Properties predicted by machine learning for possibly hypothetical materials (not calculations):

When GaAl₂BaBO₇ (space group P2₁/c) is calculated with ML-r²SCAN (remark: without LO-TO splitting), the highest-frequency Γ mode without LO–TO splitting is 1122 1/cm. We ran ML-r²SCAN on ScLa₃O₆ (space group Ia3̄) and found that its isotopically pure average lattice thermal conductivity at 300 K (r2SCAN, BTE) is 4 W m⁻¹ K⁻¹.